Predictions of a model fitted to DFT for materials that may not exist (not calculations):

Within ML-DFT (r2SCAN), the (001) AlZr$_2$S$_4$ surface in P2/m, no. 10 is found to have an adsorption energy of H by r2SCAN of -0.11 eV.
the (102) HfCu$_3$Zn surface in P2$_1$/m, no. 11 was studied in an ML model of the study of adsorption in HSE06 (starting from r²SCAN's structures), where its adsorption energy of H by HSE06 equals -0.76 eV.
Within ML-RPBE, the (0001) surface of PdAuSi2 in P-3m1 is found to have an adsorption energy of CH3 by RPBE of 0.89 eV.
Within ML-RPBE, the (100) TiSi surface in Cmcm, no. 63 is found to have an adsorption energy of H by RPBE of -0.16 eV.
the (041) Ga$_2$ZrO$_5$ surface in Pbam, no. 55 was studied in an ML model of the study of adsorption in HSE06+D4 (starting from r²SCAN's structures), where its adsorption energy of H by HSE06+D4 equals 0.13 eV.
the (111) YNi$_4$Al surface in F$\bar{4}$3m, no. 216 was studied in ML-DFT (r2SCAN), where its adsorption energy of H by r2SCAN equals -0.95 eV.
Within an ML model of the study of adsorption in HSE06+D4 (starting from r²SCAN's structures), the (114) surface of MgPtAu6 in I4/mmm is found to have an adsorption energy of S by HSE06+D4 of -1.06 eV.
Within ML-RPBE, the (001) surface of Er2Pt9Ga3 in I4/mmm is found to have an adsorption energy of O by RPBE of 1.29 eV.
Within ML-RPBE, the (001) PbMn$_4$O$_8$ surface in C2/m, no. 12 is found to have an adsorption energy of OH by RPBE of 1.14 eV.
the (111) Cu$_6$As$_2$Se surface in P4/nmm, no. 129 was studied in ML-RPBE, where its adsorption energy of H by RPBE equals 0.06 eV.
Within an ML model of the study of adsorption in HSE06 (starting from r²SCAN's structures), the (11$\bar{2}$1) Ca$_3$Pd$_2$In$_3$ surface in P$\bar{6}$2m, no. 189 is found to have an adsorption energy of H by HSE06 of -0.35 eV.
the (111) LiCuSe surface in Cmcm, no. 63 was studied in an ML model of the study of adsorption in HSE06 (starting from r²SCAN's structures), where its adsorption energy of O by HSE06 equals 1.83 eV.
the (010) MgTi$_4$VN$_3$ surface in Imm2, no. 44 was studied in ML-RPBE, where its adsorption energy of H by RPBE equals -0.80 eV.
Within an ML model of the study of adsorption in HSE06 (starting from r²SCAN's structures), the (110) Rh$_2$MnAl surface in P4/mmm, no. 123 is found to have an adsorption energy of O by HSE06 of -0.30 eV.
the (112) Y$_2$Pd$_4$GaSn$_3$ surface in P$\bar{4}$m2, no. 115 was studied in an ML model of the study of adsorption in HSE06 (starting from r²SCAN's structures), where its adsorption energy of O by HSE06 equals -0.93 eV.
The (100) surface of Ba3Sr2Pd4O13 in Cmcm was studied in ML-RPBE, where its adsorption energy of OH by RPBE equals 0.90 eV.